Task: estimate the ML-r2SCAN+rVV10 result for 41.2Ga₂O₃–26.9In₂O₃–31.9GeO₂ glass (mol%) (remark: a learned potential made the glass).
Answer: modulus of elasticity in tension 104 GPa

Task: estimate the ML-r2SCAN result for glassy Ca₄₆Mg₃₄Ti₂₀ (remark: a learned potential made the glass; the modulus is about 15% above a fully relaxed glass's).
Answer: modulus of elasticity in tension 26 GPa

Q: What does ML-r2SCAN+rVV10 give for 61Ta₂O₅–28Ga₂O₃–11La₂O₃ glass (mol%) (remark: a learned potential made the glass)?
A: The modulus of elasticity in tension is 88 GPa.

Q: What does ML-r2SCAN+rVV10 give for Ta₂₅In₁₉Se₅₆ glass (remark: a learned potential made the glass)?
A: The modulus of elasticity in tension is 38 GPa.

Q: What does ML-r2SCAN+rVV10 give for As₂₇Sb₈Te₆₅ glass (remark: a learned potential made the glass)?
A: The modulus of elasticity in tension is 20 GPa.

Task: estimate the ML-r2SCAN+rVV10 result for amorphous Sn48Al45Zn7 oxide (remark: a learned potential made the glass).
Answer: modulus of elasticity in tension 145 GPa

Q: What does ML-r2SCAN+rVV10 give for B₅₃H₃₁Si₁₆ glass (1.552 g/cc) (remark: a learned potential made the glass)?
A: The modulus of elasticity in tension is 61 GPa.

Task: estimate the ML-r2SCAN+rVV10 result for 41.1In₂O₃–20.2Ga₂O₃–38.7GeO₂ glass (mol%) (remark: a learned potential made the glass).
Answer: modulus of elasticity in tension 101 GPa

Task: estimate the ML-r2SCAN+rVV10 result for amorphous Mn98Nb2 oxide (remark: a learned potential made the glass).
Answer: modulus of elasticity in tension 51 GPa

Q: What does ML-r2SCAN+rVV10 give for 42HfO₂–24ZrO₂–20SrO–14PbO glass (mol%) (remark: a learned potential made the glass)?
A: The modulus of elasticity in tension is 94 GPa.

Q: What does ML-r2SCAN+rVV10 give for amorphous Si58H33Mg9 at 2.311 g/cm³ (remark: a learned potential made the glass)?
A: The modulus of elasticity in tension is 95 GPa.

Q: What does ML-r2SCAN+rVV10 give for 55ZrO₂–45TiO₂ glass (mol%) (remark: a learned potential made the glass)?
A: The modulus of elasticity in tension is 133 GPa.

Task: estimate the ML-r2SCAN+rVV10 result for amorphous C76H24 at 1.858 g/cm³ (remark: a learned potential made the glass).
Answer: modulus of elasticity in tension 151 GPa

Task: estimate the ML-r2SCAN+rVV10 result for 84.4SiO₂–15.6Bi₂O₃ glass (mol%) (remark: a learned potential made the glass).
Answer: modulus of elasticity in tension 56 GPa

Q: What does ML-r2SCAN+rVV10 give for Hf₀.₇₃La₀.₂₂Al₀.₀₅O₀.₉₁₃N₀.₆₃₅ glass (remark: a learned potential made the glass)?
A: The modulus of elasticity in tension is 133 GPa.

Q: What does ML-r2SCAN+rVV10 give for Al₀.₆₃Si₀.₁₉B₀.₁₈O₁.₁₈N₀.₂₇₇ glass (remark: a learned potential made the glass)?
A: The modulus of elasticity in tension is 137 GPa.

Task: estimate the ML-r2SCAN+rVV10 result for Hf₂₈Se₇₂ glass (remark: a learned potential made the glass).
Answer: modulus of elasticity in tension 37 GPa

Q: What does ML-r2SCAN+rVV10 give for amorphous Hf75Y18Al7 oxide (remark: a learned potential made the glass)?
A: The modulus of elasticity in tension is 144 GPa.

Task: estimate the ML-r2SCAN+rVV10 result for Zr₀.₆₁Ca₀.₃₉O₀.₆₄₄N₀.₆₄₄ glass (remark: a learned potential made the glass).
Answer: modulus of elasticity in tension 108 GPa

Q: What does ML-r2SCAN give for glassy Fe₈₆P₇Si₇ (remark: a learned potential made the glass; the modulus is about 15% above a fully relaxed glass's)?
A: The modulus of elasticity in tension is 148 GPa.

Task: estimate the ML-r2SCAN+rVV10 result for As₄₅Ge₂₄Si₃₁ glass (remark: a learned potential made the glass).
Answer: modulus of elasticity in tension 64 GPa

Q: What does ML-r2SCAN+rVV10 give for amorphous Sn6S37Te57 (remark: a learned potential made the glass)?
A: The modulus of elasticity in tension is 18 GPa.

Q: What does ML-r2SCAN+rVV10 give for Co₂₁As₆₄S₁₅ glass (remark: a learned potential made the glass)?
A: The modulus of elasticity in tension is 55 GPa.

Q: What does ML-r2SCAN+rVV10 give for 64.9ZnO–30.4Ga₂O₃–4.7In₂O₃ glass (mol%) (remark: a learned potential made the glass)?
A: The modulus of elasticity in tension is 99 GPa.

Q: What does ML-r2SCAN+rVV10 give for amorphous Pt62C16H22 at 1.436 g/cm³ (remark: a learned potential made the glass)?
A: The modulus of elasticity in tension is 67 GPa.

Q: What does ML-r2SCAN+rVV10 give for amorphous Si66N22O12 at 2.595 g/cm³ (remark: a learned potential made the glass)?
A: The modulus of elasticity in tension is 146 GPa.

Task: estimate the ML-r2SCAN+rVV10 result for Sb₆₉Al₁₀As₂₁ glass (remark: a learned potential made the glass).
Answer: modulus of elasticity in tension 37 GPa

Task: estimate the ML-r2SCAN result for Hf₇₄N₂₆ glass (remark: a learned potential made the glass; the modulus is about 15% above a fully relaxed glass's).
Answer: modulus of elasticity in tension 150 GPa

Q: What does ML-r2SCAN+rVV10 give for amorphous Sb32As10S46Te12 (remark: a learned potential made the glass)?
A: The modulus of elasticity in tension is 19 GPa.

Q: What does ML-r2SCAN+rVV10 give for Ge₁₉Se₆₃S₁₈ glass (remark: a learned potential made the glass)?
A: The modulus of elasticity in tension is 12 GPa.

Q: What does ML-r2SCAN+rVV10 give for 91.3ZnO–8.7Ga₂O₃ glass (mol%) (remark: a learned potential made the glass)?
A: The modulus of elasticity in tension is 89 GPa.

Task: estimate the ML-r2SCAN+rVV10 result for 90.5In₂O₃–9.5PbO glass (mol%) (remark: a learned potential made the glass).
Answer: modulus of elasticity in tension 102 GPa